1. tetragonal ordered Cu13Te1.5Se1.5 [P4/mmm]: ML-DFT-r2SCAN estimated Eg 0.00 eV